Approximate values from a learned model for real and hypothetical materials

BaAuAl4 (Cmcm) by ML-r2SCAN meta-GGA → imaginary dielectric function ε2 (interband only) at 2 eV 25.1